Machine-learning estimates, not calculations

## film of LaGa₂(10-12) on ScSe(100)
ML-predicted r2SCAN+rVV10 results
work of separation: 1.09 J/m²

## film of rhombohedral GeTe(11-20) on Rh₂S₃(010)
ML-predicted r2SCAN+rVV10 results
work of separation: 1.07 J/m²

## P63/mcm Hf5Si3(10-10) on P4mm BaTiO3(110)
ML-predicted r2SCAN+rVV10 results
remark: this method failed a lab check: work of separation
work of separation: 2.6 J/m²

## P4/mmm TiAl(101) on I4/m Nb5Se4(110)
ML-predicted r2SCAN+rVV10 results
work of separation: 1.94 J/m²

## P63/mmc Be(10-11) on I-4 BPO4(100)
ML-predicted r2SCAN+rVV10 results
remark: this method failed a lab check: work of separation
work of separation: 0.45 J/m²

## film of CoGe(110) on Th(100)
ML-predicted r2SCAN+rVV10 results
work of separation: 3.42 J/m²

## film of YAg(110) on LaOF(100)
ML-predicted r2SCAN+rVV10 results
remark: this method failed a lab check: work of separation
work of separation: 1.18 J/m²

## Ta(110)/WSi₂(110) (molybdenum disilicide type) stack
ML-predicted r2SCAN+rVV10 results
remark: this method has passed no lab check, and failed one on pairs that react
work of separation: 4.96 J/m²

## film of PrHg(111) on Ru₅Si₃(100)
ML-predicted r2SCAN+rVV10 results
work of separation: 3.5 J/m²

## film of Ir₂P(100) on ScNi₂(100)
ML-predicted r2SCAN+rVV10 results
work of separation: 4.69 J/m²

## film of Ru(10-10) on BaZnO₂(10-10)
ML-predicted r2SCAN+rVV10 results
remark: this method failed a lab check: work of separation
work of separation: 2.22 J/m²

## film of Hf₅Al₃N(10-11) on α-W(111)
ML-predicted r2SCAN+rVV10 results
work of separation: 4.51 J/m²

## film of SrRuO₃(100) on B₆As(10-11)
ML-predicted r2SCAN+rVV10 results
remark: this method failed a lab check: work of separation
work of separation: 2.26 J/m²

## film of SrSiO₃(10-1) on HgCdO₂(100)
ML-predicted r2SCAN+rVV10 results
work of separation: 0.91 J/m²

## R-3 ZnSnF6(01-12) on P63mc AlN(11-20)
ML-predicted r2SCAN+rVV10 results
work of separation: 2.41 J/m²

## film of Hf₂Ge(112) on W₅Si₃(101)
ML-predicted r2SCAN+rVV10 results
work of separation: 4.41 J/m²

## Fm-3m Ag(100) on P-43m Cu3VS4(100)
ML-predicted r2SCAN+rVV10 results
remark: this method failed a lab check: work of separation
work of separation: 1.13 J/m²

## film of RuO₂(100) on CaMg₂N₂(0001)
ML-predicted r2SCAN+rVV10 results
remark: this method failed a lab check: work of separation
work of separation: 1.53 J/m²

## film of TaB₂(10-11) on KCl(110)
ML-predicted r2SCAN+rVV10 results
remark: this method failed a lab check: work of separation
work of separation: 0.5 J/m²

## film of Pd₃S(001) on HfSiS(001)
ML-predicted r2SCAN+rVV10 results
work of separation: 1.21 J/m²

## Ta(110)/SrVO₃(110) (cubic perovskite type) stack
ML-predicted r2SCAN+rVV10 results
remark: this method has passed no lab check, and failed one on pairs that react
work of separation: 2.75 J/m²

## film of Cr(111) on Sc₂C(0001)
ML-predicted r2SCAN+rVV10 results
work of separation: 2.43 J/m²

## film of LiGa(111) on LaGa₂(0001)
ML-predicted r2SCAN+rVV10 results
work of separation: 1.99 J/m²

## film of Ti₃AlC₂(0001) on YGe(001)
ML-predicted r2SCAN+rVV10 results
work of separation: 2.62 J/m²